Values estimated by a neural network (not simulated directly):

ML-r²SCAN run on TaMgZn₂ in Pm finished: crystal binding energy relative to isolated atoms = 3.2 eV atom⁻¹
ML-r²SCAN run on YMgGa₂O₆ in C2/c finished: crystal binding energy relative to isolated atoms = 5.3 eV atom⁻¹
ML-r²SCAN run on Ir₃Si₅ in P4̄n2 finished: crystal binding energy relative to isolated atoms = 6.1 eV atom⁻¹
ML-r²SCAN run on Ti4Co21Ag7 in Pmm2 finished: crystal binding energy relative to isolated atoms = 4.3 eV atom⁻¹